Rough figures, taken from calculations and perturbed at random

formula & space group & case & method & remark & result \\
\hline
cubic Y2O3 & Ia-3 & Al on Y's site next to N on O's site & approximate HSE06 & - & +4/+3 thermodynamic level (from VBM) 1.08 eV \\
tetragonal SrTiO3 & - & complex of a vacancy on the O site and a vacancy on the Sr site & approximate HSE06 & sensitive to the host's soft mode; the perfect host can distort, which the reference lacks; the host may rearrange around v_O–v_Sr(+2); the host may rearrange around v_Sr(0) & association energy for v_O(+2) + v_Sr(0) → v_O–v_Sr(+2) 0.77 eV \\
β-Si3N4 & - & Hf on Si's site next to Si on N's site & approximate HSE06 & - & -1/-2 transition level relative to the CBM (downward) 1.21 eV \\
baddeleyite-type HfO2 & - & Mg on the Hf site paired with N at an O site & approximate HSE06 & Mg_Hf–N_O(+3) has rearranged away from the named sites & (+3/+2) level measured from the valence band maximum 0.95 eV \\
SnO2 & - & In_Sn–V_Sn complex carrying total charge -5, rutile & approximate HSE06 & r2SCAN's barrier changed by -0.46 eV from the smaller supercell to the larger, so it may not be converged in the cell's size; The guest and the vacancy have formal charges of one sign, so they may repel, and be kept together only by the definition & hopping barrier for long-range diffusion (in all three dimensions) 2.36 eV \\
Al2O3 & C2/m & vacancy-mediated magnesium diffusion, θ-phase, on Al's site, paired with a vacancy of Al, charge -4 & approximate r2SCAN & - & long-range migration barrier (along [0 1 0]) 2.45 eV \\
crystalline InGaZnO4, with Ga and Zn ordered in rows & - & Al on the Ga sublattice in the first coordination shell of substitutional Mg on the Zn site & approximate HSE06 & - & reaction energy gain for Al_Ga(0) + Mg_Zn(0) → Al_Ga–Mg_Zn(0) -0.05 eV \\
wurtzite GaN & - & O_N substitutional defect and the N_i defect on neighbouring sites & approximate HSE06 & O_N–N_i(-2) has rearranged away from the named sites & Fermi-level-dependent binding energy at the conduction band's bottom 1.94 eV \\